Formula; Space group; Case; Theory; Remark; Donor level (1+/0) above Ev [eV]
Sr3TePb6W3O20; C2/c, no. 15; W antisite on the Sr site; ML-hybrid DFT (HSE06); further charges may be stable; 2.82
Cu2HgGeSeS3; Cm, no. 8; substitutional Ca on the Hg site; ML-hybrid DFT (HSE06); further charges may be stable; 0.01
HfW2N4; Pbcn, no. 60; N-site vacancy; ML-hybrid DFT (HSE06); further charges may be stable; 0.43
ZrAuIn; F-43m, no. 216; H at an interstitial site; ML-r2SCAN with HSE06 band edges; further charges may be stable; 0.57